Rough figures, taken from calculations and perturbed at random

| formula | space group | case | functional | location of ε(-1/-2) above the valence band edge [eV] |
|---|---|---|---|---|
| HfO2 | Pca21 | single Ti atom replacing Hf directly beside N on the O sublattice | approximate HSE06 | 3.91 |